formula  space group  case  theory  remark  result
Cu4Cr3P  Pm  -  ML-r²SCAN  -  predicted band gap 0.00 eV
CaSn0.75Ti0.25O3/PbSnO3 heterostructure on a (001) YSc0.25In0.75O3 substrate  -  -  an ML model of a dielectric-dependent hybrid+SOC  this method failed a lab check  valence band offset Ev(CaSn0.75Ti0.25O3) − Ev(PbSnO3) -1.03 eV
LaCu3O4  Pm-3n  (110) surface  ML-RPBE  -  ΔE_ads(OH) at the RPBE level 0.52 eV
Ba2As  No. 164  -  ML-r²SCAN+rVV10  -  shear elastic modulus 4.87 GPa